{"compound": "Ba2Ga2In3Sn", "space_group": "#8", "method": "ML-r²SCAN", "interband ε2 (1 eV)": 30.5}